Approximate values from a learned model for materials that may not exist.

Formula; Symmetry; Method; G [GPa]
Eu3Fe2O12Y3; Ia-3d; ML-r2SCAN meta-GGA; 69
Br5CsHg6Se4; I4/m; ML-r2SCAN+rVV10; 8.0